Estimated by a model fitted to DFT

bixbyite In2O3 (space group Ia-3), La on In's site next to interstitial F
functional: ML-predicted HSE06
binding energy with pair and constituents neutral: 0.57 eV

zinc-blende GaP, nearest-neighbor pair of lanthanum replacing a gallium atom and carbon substituting for phosphorus
functional: estimated HSE06
Fermi-level-dependent binding energy at the conduction band's bottom: 0.27 eV

rutile SnO2, nearest-neighbour configuration of Zn at a site normally held by Sn and interstitial C
functional: estimated HSE06
remark: shallow levels aren't counted
+3/+2 level, VBM-referenced: 0.01 eV

zircon, ZrSiO4, Sb substituting for Si immediately neighbouring Ga at a site normally held by Si
functional: ML-HSE06
neutral binding energy: 4.76 eV

monoclinic HfO2, single Nb atom replacing Hf in the first coordination shell of a single Nb atom replacing Hf
functional: surrogate HSE06
binding energy of the 0 complex: 0.13 eV

α-Al2O3 (space group R-3c), Ca_Al-N_i pair
functional: estimated HSE06
equilibrium binding energy at the conduction band's bottom: -0.28 eV

c-BAs, N on the As site paired with the As vacancy
functional: estimated HSE06
remark: shallow levels aren't counted
E(+1/0) − E_VBM: 0.64 eV

YOF (space group R-3m), interstitial vanadium diffusion, rhombohedral, +1 charge state
functional: ML-predicted r2SCAN
migration barrier: 1.54 eV

ZnSe (space group F-43m), +1 state of interstitial As, zinc-blende
functional: ML-predicted r2SCAN
hopping barrier for long-range diffusion: 0.64 eV

cubic BN, Mn in place of one B atom beside substitutional C on the B sublattice
functional: surrogate HSE06
energy gain upon C_B(+1) + Mn_B(+1) → C_B–Mn_B(+2): -0.4 eV

zircon-type HfSiO4, V_Hf-V_Si complex
functional: ML-HSE06
remark: shallow levels aren't counted
ε(0/-2) − E_V: 1.87 eV

β-Ga2O3, complex of substitutional silver on the gallium sublattice and a V_Ga vacancy
functional: ML-estimated HSE06
remark: shallow levels aren't counted
location of ε(+2/+1) above the valence band edge: 0.43 eV